Crystal & Method & Remark & Result \\
\hline
Si0.40625Ge0.5Sn0.09375/AlAs0.6875P0.3125 on In0.5Al0.5As(001) & ML-HSE06 + SOC & this method failed a lab check & valence band offset of Si$_{0.40625}$Ge$_{0.5}$Sn$_{0.09375}$ with respect to AlAs$_{0.6875}$P$_{0.3125}$ 0.91 eV \\
Hg$_{0.625}$Zn$_{0.375}$Se/Hg$_{0.4375}$Cd$_{0.125}$Mg$_{0.4375}$Se heterojunction, pseudomorphic on In$_{0.25}$Al$_{0.75}$Sb(001) & ML-HSE06 + SOC & this method failed a lab check & valence band offset of Hg$_{0.625}$Zn$_{0.375}$Se with respect to Hg$_{0.4375}$Cd$_{0.125}$Mg$_{0.4375}$Se 0.41 eV \\
Al$_{0.75}$Ga$_{0.25}$As$_{0.5625}$Sb$_{0.4375}$/In$_{0.1875}$Al$_{0.8125}$Sb heterojunction, pseudomorphic on GaSb(001) & ML-HSE06 + SOC & this method failed a lab check & valence band offset of Al$_{0.75}$Ga$_{0.25}$As$_{0.5625}$Sb$_{0.4375}$ with respect to In$_{0.1875}$Al$_{0.8125}$Sb -0.20 eV \\
In0.375Al0.5Ga0.125Sb/In0.875Ga0.125As0.875Sb0.125 on GaSb(001) & ML-HSE06 + SOC & this method failed a lab check & valence band offset of In$_{0.375}$Al$_{0.5}$Ga$_{0.125}$Sb with respect to In$_{0.875}$Ga$_{0.125}$As$_{0.875}$Sb$_{0.125}$ 0.39 eV \\
GaAs0.875Sb0.125/In0.375Ga0.625As0.3125P0.6875 on InP(001) & ML-HSE06 + SOC & this method failed a lab check & valence band offset of GaAs$_{0.875}$Sb$_{0.125}$ with respect to In$_{0.375}$Ga$_{0.625}$As$_{0.3125}$P$_{0.6875}$ 0.34 eV \\
In$_{0.0625}$Ga$_{0.9375}$As/GaAs$_{0.9375}$P$_{0.0625}$ heterojunction, pseudomorphic on GaAs(110) & ML-HSE06 + SOC & this method failed a lab check & valence band offset of In$_{0.0625}$Ga$_{0.9375}$As with respect to GaAs$_{0.9375}$P$_{0.0625}$ 0.06 eV \\
GaSb/MgS$_{0.625}$Se$_{0.375}$ heterojunction, pseudomorphic on InP(001) & ML-HSE06 + SOC & this method failed a lab check & valence band offset of GaSb with respect to MgS$_{0.625}$Se$_{0.375}$ 2.54 eV \\
GaAs$_{0.8125}$Sb$_{0.1875}$/In$_{0.9375}$Ga$_{0.0625}$P heterojunction, pseudomorphic on In$_{0.3125}$Ga$_{0.6875}$As(001) & ML-HSE06 + SOC & this method failed a lab check & valence band offset of GaAs$_{0.8125}$Sb$_{0.1875}$ with respect to In$_{0.9375}$Ga$_{0.0625}$P 0.61 eV \\
Al$_{0.3125}$Ga$_{0.6875}$As$_{0.75}$P$_{0.25}$/AlAs heterojunction, pseudomorphic on GaAs(110) & ML-HSE06 + SOC & this method failed a lab check & valence band offset of Al$_{0.3125}$Ga$_{0.6875}$As$_{0.75}$P$_{0.25}$ with respect to AlAs 0.32 eV \\
In$_{0.5625}$Ga$_{0.4375}$As/Zn$_{0.25}$Mg$_{0.75}$Se$_{0.75}$Te$_{0.25}$ heterojunction, pseudomorphic on InP(001) & ML-HSE06 + SOC & this method failed a lab check & valence band offset of In$_{0.5625}$Ga$_{0.4375}$As with respect to Zn$_{0.25}$Mg$_{0.75}$Se$_{0.75}$Te$_{0.25}$ 1.00 eV \\
Al$_{0.0625}$Ga$_{0.9375}$P$_{0.375}$Sb$_{0.625}$/In$_{0.5}$Al$_{0.5}$As$_{0.4375}$P$_{0.5625}$ heterojunction, pseudomorphic on GaSb(001) & ML-HSE06 + SOC & this method failed a lab check & valence band offset of Al$_{0.0625}$Ga$_{0.9375}$P$_{0.375}$Sb$_{0.625}$ with respect to In$_{0.5}$Al$_{0.5}$As$_{0.4375}$P$_{0.5625}$ 0.66 eV \\
CdTe/Hg$_{0.5}$Zn$_{0.5}$Te heterojunction, pseudomorphic on CdTe(110) & ML-HSE06 + SOC & this method failed a lab check & valence band offset of CdTe with respect to Hg$_{0.5}$Zn$_{0.5}$Te -0.34 eV \\
CdSe$_{0.6875}$Te$_{0.3125}$/Al$_{0.6875}$Ga$_{0.3125}$Sb heterojunction, pseudomorphic on InAs$_{0.9375}$Sb$_{0.0625}$(001) & ML-HSE06 + SOC & this method failed a lab check & valence band offset of CdSe$_{0.6875}$Te$_{0.3125}$ with respect to Al$_{0.6875}$Ga$_{0.3125}$Sb -0.83 eV \\
Al$_{0.25}$Ga$_{0.75}$N/In$_{0.1875}$Al$_{0.3125}$Ga$_{0.5}$N heterojunction, pseudomorphic on GaN(0001) & ML-HSE06 + SOC & this method failed a lab check & valence band offset of Al$_{0.25}$Ga$_{0.75}$N with respect to In$_{0.1875}$Al$_{0.3125}$Ga$_{0.5}$N -0.17 eV \\
InAs/In0.0625Ga0.9375Sb on InAs(110) & ML-HSE06 + SOC & this method failed a lab check & valence band offset of InAs with respect to In$_{0.0625}$Ga$_{0.9375}$Sb -0.66 eV \\
InAs$_{0.1875}$P$_{0.8125}$/In$_{0.25}$Al$_{0.75}$As$_{0.5}$Sb$_{0.5}$ heterojunction, pseudomorphic on In$_{0.4375}$Al$_{0.5625}$As(001) & ML-HSE06 + SOC & this method failed a lab check & valence band offset of InAs$_{0.1875}$P$_{0.8125}$ with respect to In$_{0.25}$Al$_{0.75}$As$_{0.5}$Sb$_{0.5}$ -0.51 eV \\
As/Si$_{0.90625}$Ge$_{0.0625}$Sn$_{0.03125}$ heterojunction, pseudomorphic on Si$_{0.84375}$Ge$_{0.15625}$(001) & ML-HSE06 + SOC & this method failed a lab check & valence band offset of As with respect to Si$_{0.90625}$Ge$_{0.0625}$Sn$_{0.03125}$ 0.09 eV \\
Al0.125Ga0.875As0.875Sb0.125/In0.0625Al0.4375Ga0.5As0.375P0.625 on In0.9375Ga0.0625P(001) & ML-HSE06 + SOC & this method failed a lab check & valence band offset of Al$_{0.125}$Ga$_{0.875}$As$_{0.875}$Sb$_{0.125}$ with respect to In$_{0.0625}$Al$_{0.4375}$Ga$_{0.5}$As$_{0.375}$P$_{0.625}$ 0.40 eV \\
GaAs$_{0.5625}$Sb$_{0.4375}$/In$_{0.25}$Al$_{0.75}$Sb heterojunction, pseudomorphic on GaSb(001) & ML-HSE06 + SOC & this method failed a lab check & valence band offset of GaAs$_{0.5625}$Sb$_{0.4375}$ with respect to In$_{0.25}$Al$_{0.75}$Sb 0.12 eV \\
Si0.28125Ge0.65625Sn0.0625/Si0.5Ge0.5 on Si0.5Ge0.5(110) & ML-HSE06 + SOC & this method failed a lab check & valence band offset of Si$_{0.28125}$Ge$_{0.65625}$Sn$_{0.0625}$ with respect to Si$_{0.5}$Ge$_{0.5}$ 0.39 eV \\
In$_{0.4375}$Ga$_{0.5625}$As$_{0.9375}$Sb$_{0.0625}$/In$_{0.75}$Al$_{0.25}$As heterojunction, pseudomorphic on InP(110) & ML-HSE06 + SOC & this method failed a lab check & valence band offset of In$_{0.4375}$Ga$_{0.5625}$As$_{0.9375}$Sb$_{0.0625}$ with respect to In$_{0.75}$Al$_{0.25}$As 0.12 eV \\
Hg$_{0.5625}$Cd$_{0.3125}$Mg$_{0.125}$S$_{0.375}$Se$_{0.625}$/In$_{0.625}$Al$_{0.25}$Ga$_{0.125}$As$_{0.8125}$P$_{0.1875}$ heterojunction, pseudomorphic on InP(001) & ML-HSE06 + SOC & this method failed a lab check & valence band offset of Hg$_{0.5625}$Cd$_{0.3125}$Mg$_{0.125}$S$_{0.375}$Se$_{0.625}$ with respect to In$_{0.625}$Al$_{0.25}$Ga$_{0.125}$As$_{0.8125}$P$_{0.1875}$ -0.38 eV \\
In$_{0.6875}$Ga$_{0.3125}$As/Al$_{0.8125}$Ga$_{0.1875}$As heterojunction, pseudomorphic on InP(001) & ML-HSE06 + SOC & this method failed a lab check & valence band offset of In$_{0.6875}$Ga$_{0.3125}$As with respect to Al$_{0.8125}$Ga$_{0.1875}$As 0.33 eV \\
AlP0.25Sb0.75/In0.4375Al0.5625As on InAs(001) & ML-HSE06 + SOC & this method failed a lab check & valence band offset of AlP$_{0.25}$Sb$_{0.75}$ with respect to In$_{0.4375}$Al$_{0.5625}$As 0.24 eV \\
MgSe/Al0.9375Ga0.0625P on InP(110) & ML-HSE06 + SOC & this method failed a lab check & valence band offset of MgSe with respect to Al$_{0.9375}$Ga$_{0.0625}$P -1.34 eV \\
AlAs/ZnS0.5Se0.3125Te0.1875 on InP(001) & ML-HSE06 + SOC & this method failed a lab check & valence band offset of AlAs with respect to ZnS$_{0.5}$Se$_{0.3125}$Te$_{0.1875}$ 0.24 eV \\
Si0.0625Ge0.9375/Ge on Ge(110) & ML-HSE06 + SOC & this method failed a lab check & valence band offset of Si$_{0.0625}$Ge$_{0.9375}$ with respect to Ge -0.04 eV \\
AlAs0.375P0.625/In0.75Ga0.25P on In0.4375Al0.5625P(001) & ML-HSE06 + SOC & this method failed a lab check & valence band offset of AlAs$_{0.375}$P$_{0.625}$ with respect to In$_{0.75}$Ga$_{0.25}$P -0.37 eV \\
In$_{0.3125}$Ga$_{0.6875}$P/GaP heterojunction, pseudomorphic on Al$_{0.5625}$Ga$_{0.4375}$P(001) & ML-HSE06 + SOC & this method failed a lab check & valence band offset of In$_{0.3125}$Ga$_{0.6875}$P with respect to GaP 0.14 eV \\
Si0.75Ge0.25/Si on GaAs(001) & ML-HSE06 + SOC & this method failed a lab check & valence band offset of Si$_{0.75}$Ge$_{0.25}$ with respect to Si 0.13 eV \\
In0.25Ga0.75N/AlP on GaN(0001) & ML-HSE06 + SOC & this method failed a lab check & valence band offset of In$_{0.25}$Ga$_{0.75}$N with respect to AlP 0.13 eV \\
In$_{0.1875}$Ga$_{0.8125}$As/In$_{0.625}$Al$_{0.25}$Ga$_{0.125}$As$_{0.1875}$P$_{0.8125}$ heterojunction, pseudomorphic on GaAs(001) & ML-HSE06 + SOC & this method failed a lab check & valence band offset of In$_{0.1875}$Ga$_{0.8125}$As with respect to In$_{0.625}$Al$_{0.25}$Ga$_{0.125}$As$_{0.1875}$P$_{0.8125}$ 0.50 eV \\